Surrogate-model predictions

Compound  Functional  Remark  Interfacial work of separation [J/m^2]
cubic ZnGa2O4(110) covered by B2 TiRe(100)  estimated r²SCAN+rVV10  this method failed a lab check: work of separation  2.41
cubic NaF(100) covered by tetragonal Nb3B2(100)  estimated r²SCAN+rVV10  this method failed a lab check: work of separation  0.98